Neural-network predictions for real and hypothetical materials.

ZnMgSe (Zn content 18.75%)/InP grown on GaAs(001) by ML-HSE06 + spin-orbit coupling (remark: this method failed a lab check) -> conduction-band edge of InP above that of Zn0.1875Mg0.8125Se -0.54 eV
AlGaAs (Al content 18.75%)/GaAs grown on Si(001) by ML-HSE06 + spin-orbit coupling (remark: this method failed a lab check) -> conduction-band edge of GaAs above that of Al0.1875Ga0.8125As -0.03 eV
GaAs/AlInAs (Al content 62.5%) grown on GaAs(001) by ML-HSE06 + spin-orbit coupling (remark: this method failed a lab check) -> conduction-band edge of Al0.625In0.375As above that of GaAs 0.22 eV
In0.375Al0.0625Ga0.5625As/HgMgS (Hg content 6.25%) grown on GaAs(001) by ML-HSE06 + spin-orbit coupling (remark: this method failed a lab check) -> conduction-band edge of Hg0.0625Mg0.9375S above that of In0.375Al0.0625Ga0.5625As 0.47 eV
In0.8125Ga0.1875As0.375P0.625/Al0.125Ga0.875As0.625Sb0.375 on GaSb(001) by ML-HSE06 + spin-orbit coupling (remark: this method failed a lab check) -> conduction-band edge of Al0.125Ga0.875As0.625Sb0.375 above that of In0.8125Ga0.1875As0.375P0.625 0.18 eV
AlGaAs (Al content 18.75%)/InGaAs (In content 25%) grown on InP(001) by ML-HSE06 + spin-orbit coupling (remark: this method failed a lab check) -> conduction-band edge of In0.25Ga0.75As above that of Al0.1875Ga0.8125As -0.31 eV
In0.125Al0.875As0.5Sb0.5/In0.8125Al0.1875As0.6875Sb0.3125 grown on GaSb(001) by ML-HSE06 + spin-orbit coupling (remark: this method failed a lab check) -> conduction-band edge of In0.8125Al0.1875As0.6875Sb0.3125 above that of In0.125Al0.875As0.5Sb0.5 -0.81 eV
SiGe (Ge content 75%)/SnGe (Ge content 84.375%) grown on Si0.5Ge0.5(001) by ML-HSE06 + spin-orbit coupling (remark: this method failed a lab check) -> conduction-band edge of Sn0.15625Ge0.84375 above that of Si0.25Ge0.75 -0.04 eV
GaAsSb (Sb content 50%)/In0.5Al0.375Ga0.125As grown on In0.375Al0.625As(110) by ML-HSE06 + spin-orbit coupling (remark: this method failed a lab check) -> conduction-band edge of In0.5Al0.375Ga0.125As above that of GaAs0.5Sb0.5 -0.14 eV
ZnCdSe (Zn content 56.25%)/Zn0.125Mg0.875S0.375Se0.625 grown on GaAs(001) by ML-HSE06 + spin-orbit coupling (remark: this method failed a lab check) -> conduction-band edge of Zn0.125Mg0.875S0.375Se0.625 above that of Zn0.5625Cd0.4375Se 0.79 eV
AlAsP (P content 12.5%)/AlAsP (P content 31.25%) grown on Ge(110) by ML-HSE06 + spin-orbit coupling (remark: this method failed a lab check) -> conduction-band edge of AlAs0.6875P0.3125 above that of AlAs0.875P0.125 -0.06 eV
GaAsSb (Sb content 37.5%)/SiSn (Sn content 6.25%) grown on Si0.25Ge0.75(001) by ML-HSE06 + spin-orbit coupling (remark: this method failed a lab check) -> conduction-band edge of Si0.9375Sn0.0625 above that of GaAs0.625Sb0.375 -0.56 eV
SiGe (Ge content 93.75%)/SiGe (Ge content 59.375%) grown on Si0.59Ge0.41(001) by ML-HSE06 + spin-orbit coupling (remark: this method failed a lab check) -> conduction-band edge of Si0.40625Ge0.59375 above that of Si0.0625Ge0.9375 -0.14 eV
ZnSSe (Se content 81.25%)/In0.5625Ga0.4375As0.0625P0.9375 grown on GaAs0.125P0.875(001) by ML-HSE06 + spin-orbit coupling (remark: this method failed a lab check) -> conduction-band edge of In0.5625Ga0.4375As0.0625P0.9375 above that of ZnS0.1875Se0.8125 -0.10 eV
Al0.125Ga0.875P/GaAs0.125P0.625Sb0.25 on In0.0625Ga0.9375P(001) by ML-HSE06 + spin-orbit coupling (remark: this method failed a lab check) -> conduction-band edge of GaAs0.125P0.625Sb0.25 above that of Al0.125Ga0.875P -0.07 eV
In0.3125Al0.375Ga0.3125As/AlGaAs (Al content 6.25%) grown on ZnSe(110) by ML-HSE06 + spin-orbit coupling (remark: this method failed a lab check) -> conduction-band edge of Al0.0625Ga0.9375As above that of In0.3125Al0.375Ga0.3125As -0.05 eV
InGaAs (In content 12.5%)/AlGaAs (Al content 25%) grown on GaAs(001) by ML-HSE06 + spin-orbit coupling (remark: this method failed a lab check) -> conduction-band edge of Al0.25Ga0.75As above that of In0.125Ga0.875As 0.33 eV
GeSn (Sn content 12.5%)/SiGe (Ge content 68.75%) grown on GaAs(110) by ML-HSE06 + spin-orbit coupling (remark: this method failed a lab check) -> conduction-band edge of Si0.3125Ge0.6875 above that of Ge0.875Sn0.125 0.16 eV
In0.5625Ga0.4375As0.1875P0.8125/ZnMgS (Zn content 43.75%) grown on InP(001) by ML-HSE06 + spin-orbit coupling (remark: this method failed a lab check) -> conduction-band edge of Zn0.4375Mg0.5625S above that of In0.5625Ga0.4375As0.1875P0.8125 0.61 eV
ZnSe/GaP grown on GaP(001) by ML-HSE06 + spin-orbit coupling (remark: this method failed a lab check) -> conduction-band edge of GaP above that of ZnSe 0.11 eV
AlAs0.9375Sb0.0625/In0.0625Al0.9375As0.625P0.375 on GaAs0.5625P0.4375(001) by ML-HSE06 + spin-orbit coupling (remark: this method failed a lab check) -> conduction-band edge of In0.0625Al0.9375As0.625P0.375 above that of AlAs0.9375Sb0.0625 -0.01 eV
InAsP (P content 93.75%)/In0.25Al0.75As0.125Sb0.875 grown on In0.875Ga0.125As(001) by ML-HSE06 + spin-orbit coupling (remark: this method failed a lab check) -> conduction-band edge of In0.25Al0.75As0.125Sb0.875 above that of InAs0.0625P0.9375 0.88 eV
Hg0.375Cd0.125Mg0.5Te/Hg0.3125Cd0.4375Mg0.25Te grown on MgSe0.1875Te0.8125(110) by ML-HSE06 + spin-orbit coupling (remark: this method failed a lab check) -> conduction-band edge of Hg0.3125Cd0.4375Mg0.25Te above that of Hg0.375Cd0.125Mg0.5Te -0.12 eV
ZnSe/ZnSe0.875Te0.125 on ZnS0.5Te0.5(110) by ML-HSE06 + spin-orbit coupling (remark: this method failed a lab check) -> conduction-band edge of ZnSe0.875Te0.125 above that of ZnSe 0.08 eV
InGaAs (In content 56.25%)/Al0.75Ga0.25As0.375Sb0.625 grown on InP(001) by ML-HSE06 + spin-orbit coupling (remark: this method failed a lab check) -> conduction-band edge of Al0.75Ga0.25As0.375Sb0.625 above that of In0.5625Ga0.4375As 1.01 eV
MgSe/AlGaAs (Al content 93.75%) grown on GaAs(001) by ML-HSE06 + spin-orbit coupling (remark: this method failed a lab check) -> conduction-band edge of Al0.9375Ga0.0625As above that of MgSe -0.07 eV
Si0.625Ge0.375/Si0.5Ge0.5 on Si0.90625Ge0.09375(001) by ML-HSE06 + spin-orbit coupling (remark: this method failed a lab check) -> conduction-band edge of Si0.5Ge0.5 above that of Si0.625Ge0.375 0.05 eV
GaAsSb (Sb content 68.75%)/InGaSb (In content 18.75%) grown on In0.75Ga0.25As(001) by ML-HSE06 + spin-orbit coupling (remark: this method failed a lab check) -> conduction-band edge of In0.1875Ga0.8125Sb above that of GaAs0.3125Sb0.6875 0.22 eV
InAs/In0.875Ga0.125As0.6875P0.3125 on GaSb(110) by ML-HSE06 + spin-orbit coupling (remark: this method failed a lab check) -> conduction-band edge of In0.875Ga0.125As0.6875P0.3125 above that of InAs 0.03 eV
In0.3125Ga0.6875As0.375Sb0.625/CdSeTe (Te content 12.5%) grown on GaSb(001) by ML-HSE06 + spin-orbit coupling (remark: this method failed a lab check) -> conduction-band edge of CdSe0.875Te0.125 above that of In0.3125Ga0.6875As0.375Sb0.625 -0.12 eV
Mg0.0625Cd0.125Zn0.8125O/In0.3125Al0.4375Ga0.25N grown on In0.125Al0.875N(10−10) by ML-HSE06 + spin-orbit coupling (remark: this method failed a lab check) -> conduction-band edge of In0.3125Al0.4375Ga0.25N above that of Mg0.0625Cd0.125Zn0.8125O 0.19 eV
CdMgS (Cd content 6.25%)/AlGaAs (Al content 68.75%) grown on Ge(110) by ML-HSE06 + spin-orbit coupling (remark: this method failed a lab check) -> conduction-band edge of Al0.6875Ga0.3125As above that of Cd0.0625Mg0.9375S 0.01 eV